ScSn [No. 221], (210) facet
functional: ML-r2SCAN
E_surf: 0.76 J/m²